LaGaGe (lanthanum gallium germanide) [I4$_1$md], (112) surface
functional: ML-r²SCAN
E$_{vac}$ − E$_F$: 3.79 eV

Sc9Co7Ag14 [Fm-3m], (111) surface
functional: ML-r²SCAN
E$_{vac}$ − E$_F$: 3.77 eV

silver (Ag) [R$\bar{3}$m], (10$\bar{1}$1) surface
functional: ML-r2SCAN+rVV10
E$_{vac}$ − E$_F$: 4.37 eV

intermetallic VNiCuZn [P4mm], (100) surface
functional: ML-r²SCAN
E$_{vac}$ − E$_F$: 4.06 eV

Hf$_2$Mo$_2$N (hafnium molybdenum nitride) [R$\bar{3}$m], (0001) surface
functional: ML-r2SCAN+rVV10
E$_{vac}$ − E$_F$: 4.48 eV

intermetallic Hf$_6$Ir$_5$ [C2/m], (010) surface
functional: ML-r²SCAN
E$_{vac}$ − E$_F$: 4.06 eV

Ta$_{16}$Ti$_3$CrFe$_{16}$Os$_4$ [R$\bar{3}$m], (10$\bar{1}$0) surface
functional: ML-r²SCAN
E$_{vac}$ − E$_F$: 4.25 eV

intermetallic Pd$_5$Zn$_6$ [Immm], (013) surface
functional: ML-r²SCAN
E$_{vac}$ − E$_F$: 4.51 eV